Estimated by a model fitted to DFT

Crystal, Method, Work of separation [J/m²]
Sr2Nb5O9(001) [P4/mmm] on Ni3S2(10-11) [R32], estimated r2SCAN+rVV10, 1.63